Surrogate-model predictions for materials that may not exist (not calculations):

Within ML-DFT-r2SCAN, the (121) surface of CoMnS3 in P-1 is found to have an energy of adsorption of NH2 (r²SCAN meta-GGA) of 0.24 eV.

The (100) surface of Mg2Ta7Cr4B6C12 in C2/m was studied in ML-DFT-r2SCAN, where its Ead of H using r²SCAN equals -0.61 eV.

Within an ML model of the study of adsorption in HSE06+D4 (starting from r2SCAN's structures), the (010) surface plane of Ti4Se in P2/c is found to have a ΔE_ads(H2O) at the HSE06-D4 level of -1.29 eV.

The (10-10) surface plane of Zr2AlC in P6_3/mmc was studied in an ML model of the study of adsorption in HSE06+D4 (starting from r2SCAN's structures), where its ΔE_ads of N (HSE06-D4) equals -2.30 eV.

The (311) surface plane of TaRuSi in Pmma was studied in ML-RPBE, where its RPBE ΔE_ads(*N) equals -1.47 eV.

The (100) surface plane of AgFe2O4 in Fd-3m was studied in an ML model of the study of adsorption in HSE06+D4 (starting from r2SCAN's structures), where its ΔE_ads of H (HSE06-D4) equals -1.68 eV.

Within ML-DFT-r2SCAN, the (100) surface plane of NpFe2Ge2 in I4/mmm is found to have an Ead of C using r²SCAN of 2.17 eV.

The (101) surface plane of Fe8Co2Ge in C2/m was studied in ML-RPBE, where its RPBE ΔE_ads(*N) equals -0.70 eV.

Within ML-DFT-r2SCAN, the (012) surface plane of NbPd3Sb in Pmmn is found to have an Ead of H using r²SCAN of -0.60 eV.

Within ML-RPBE, the (010) surface plane of Co4Pb in Cmmm is found to have a RPBE-calculated adsorption energy E_ads for CO of -0.33 eV.

The (11-20) surface plane of Fe7Ni2 in P-3m1 was studied in ML-DFT-r2SCAN, where its energy of adsorption of COOH (r²SCAN meta-GGA) equals -1.68 eV.

The (31-1) surface plane of Er2C2Te in C2/m was studied in an ML model of the study of adsorption in HSE06+D4 (starting from r2SCAN's structures), where its ΔE_ads of H (HSE06-D4) equals -0.14 eV.

Within ML-RPBE, the (100) surface plane of HfSi in Fm-3m is found to have a RPBE ΔE_ads(*O) of -0.78 eV.

The (110) surface plane of PtBi in P2_13 was studied in an ML model of the study of adsorption in HSE06 (starting from r2SCAN's structures), where its HSE06 adsorption energy of H equals -0.34 eV.

Within an ML model of the study of adsorption in HSE06 (starting from r2SCAN+rVV10's structures), the (10-10) surface of NiSi3 in P63/mcm is found to have a HSE06 adsorption energy of S of -0.74 eV.

Within an ML model of the study of adsorption in HSE06 (starting from r2SCAN+rVV10's structures), the (001) surface plane of Ti3PtP2 in P-1 is found to have an energy of adsorption of CO from the Heyd–Scuseria–Ernzerhof (HSE06) functional of -1.65 eV.

The (100) surface plane of Zr2Ni2Rh2Ga5 in P2/m was studied in ML-RPBE, where its RPBE ΔE_ads(*O) equals -1.16 eV.

Within ML-RPBE, the (100) surface plane of MgIn4SbAs3Te in Cm is found to have a RPBE ΔE_ads(*N) of 1.47 eV.

The (100) surface plane of La3Pt2Ga2 in P2_1/m was studied in an ML model of the study of adsorption in HSE06 (starting from r2SCAN's structures), where its energy of adsorption of OH from the Heyd–Scuseria–Ernzerhof (HSE06) functional equals -1.94 eV.

Within ML-RPBE, the (10-10) surface plane of CoTi3N2 in P6_3/mmc is found to have a RPBE ΔE_ads(*O) of -2.15 eV.

The (31-1) surface plane of In7GaPt6Rh42 in C2/m was studied in ML-RPBE, where its RPBE-calculated adsorption energy E_ads for CH3 equals 0.66 eV.

The (-111) surface plane of Pr2Nd2Re3B18 in P1 was studied in an ML model of the study of adsorption in HSE06 (starting from r2SCAN's structures), where its HSE06 adsorption energy of H equals -1.25 eV.

Within ML-RPBE, the (101) surface plane of AgNaZnGeTe4 in I-4 is found to have a RPBE-calculated adsorption energy E_ads for CO of -0.29 eV.

Within ML-RPBE, the (10-12) surface of ScCr2 in P63/mmc is found to have a RPBE-calculated adsorption energy E_ads for CO of -2.62 eV.

The (112) surface plane of PdCu12Au3 in P4/mmm was studied in ML-RPBE, where its RPBE-calculated adsorption energy E_ads for CO equals -0.85 eV.

The (010) surface plane of HfZr3N2 in Amm2 was studied in an ML model of the study of adsorption in HSE06+D4 (starting from r2SCAN's structures), where its ΔE_ads of O (HSE06-D4) equals -3.27 eV.

Within an ML model of the study of adsorption in HSE06+D4 (starting from r2SCAN's structures), the (001) surface plane of YTc6Si2 in I4/mmm is found to have a ΔE_ads of H (HSE06-D4) of -0.66 eV.

Within an ML model of the study of adsorption in HSE06 (starting from r2SCAN's structures), the (010) surface plane of BiYO2(O2) in Cm is found to have an energy of adsorption of OH from the Heyd–Scuseria–Ernzerhof (HSE06) functional of 1.09 eV.

The (010) surface plane of Nb8Zn5C4 in Cmmm was studied in ML-DFT-r2SCAN, where its energy of adsorption of CO (r²SCAN meta-GGA) equals -1.75 eV.

Within ML-DFT-r2SCAN, the (111) surface plane of MnFe2ZnC in P4/mmm is found to have an Ead of F using r²SCAN of -1.16 eV.

The (100) surface plane of PtRhGe in F-43m was studied in an ML model of the study of adsorption in HSE06+D4 (starting from r2SCAN's structures), where its ΔE_ads of H (HSE06-D4) equals -0.74 eV.

The (11-23) surface plane of PtSe in R-3m was studied in ML-RPBE, where its RPBE ΔE_ads(*H) equals 0.01 eV.